| Compound | Space group | Theory | Interband ε2 (5 eV) |
|---|---|---|---|
| MgAgGa | Pmma | ML-r²SCAN | 2.43 |
| Sr3ZnPt12 | P4/mmm | ML-r²SCAN | 6.58 |
| YSc2AgC | P4/mmm | ML-r²SCAN | 6.34 |
| ZrAlMn5 | P4/mmm | ML-r²SCAN | 8.35 |
| Sr3Y2Sc10Ga2Ag9 | I-4m2 | ML-r²SCAN | 5.05 |
| Ga8Al3 | C2/m | ML-r²SCAN | 1.02 |
| PtSb2 | Pa-3 | ML-r²SCAN | 8.17 |
| Sc3Zn8NiPd | R-3 | ML-r²SCAN | 8.08 |
| Li3Co11Ni11 | Aem2 | ML-r²SCAN | 4.50 |
| BaPt2SnGe | P4/nmm | ML-r²SCAN | 7.05 |
| Ta2Rh9In | P4/mmm | ML-r²SCAN | 8.31 |
| GdIn | Pbcn | ML-r2SCAN+rVV10 | 7.55 |